ML-r2SCAN on a learned potential's paths gives Al migration by the interstitial mechanism in Mg9Al3Ga3Ge [Pmmn] (path: the easiest) a migration barrier of 0.4 eV.
ML-r2SCAN+rVV10 gives monolayer BiOI on Au(111) a unrelaxed work of separation of 0.4 J/m².
ML-r2SCAN+rVV10 gives tetragonal potassium silver selenide (K$_4$Ag$_2$Se) [I-42d, no. 122] a bulk modulus of 15 GPa.
ML-r2SCAN+rVV10 gives trigonal Fr$_2$GeSe$_3$ [P-3, no. 147] a hole mass of 2.9 m_e.